Machine-learning estimates, not calculations

## w-AlN, B occupying one Al site next to substitutional Mn on the Al site
ML-predicted HSE06 results
association energy for B_Al(0) + Mn_Al(-1) → B_Al–Mn_Al(-1): 0.2 eV

## monoclinic ZrO2, nearest-neighbour pair of Ag at a site normally held by Zr and one Fe atom in an interstitial position
surrogate HSE06 results
remark: shallow levels aren't counted
energy of the 0/-1 transition above the valence band top: 2.28 eV

## polar orthorhombic HfO2, substitutional Ti on the Hf sublattice next to interstitial Co
estimated HSE06 results
remark: shallow levels aren't counted
-1/-2 level relative to the VBM: 5.07 eV

## wurtzite GaN (P63mc), nearest-neighbor pair of a N interstitial and a Be interstitial
ML-estimated HSE06 results
binding energy (positive if they attract) (Be_i(+2) + N_i(0) → Be_i–N_i(+2)): 1.01 eV

## 4H-SiC, V_Si vacancy beside a Si_C substitution
ML-estimated HSE06 results
remark: shallow levels aren't counted
0/-1 thermodynamic level below the CBM: 1.66 eV

## silicon, Ag_Si-Cl_Si pair
ML-HSE06 results
E_B (neutral): 3.05 eV

## α-Al2O3, complex of carbon in place of one oxygen atom and iron at an aluminum site
surrogate HSE06 results
association energy for C_O(+4) + Fe_Al(+1) → C_O–Fe_Al(+5): 1.41 eV

## zinc-blende GaAs, Ge_Ga-N_As pair
surrogate HSE06 results
binding energy (positive if they attract) (Ge_Ga(+1) + N_As(0) + e⁻ → Ge_Ga–N_As(0)): 0.06 eV

## wurtzite ZnO, C-on-O substitution paired with C substituting for O at nearest-neighbour distance
estimated HSE06 results
remark: shallow levels aren't counted
ε(0/-1) − E_V: 2.46 eV